Estimates from a network trained on simulations for possibly hypothetical materials (not first-principles results):

[ML-r²SCAN] Bi3Mn in P4/mmm, (110) surface: workfunction = 4.12 eV
[ML-r²SCAN] Fe3Ge2Mo2Th4 in Imma, no. 74, (101) slab: workfunction = 3.14 eV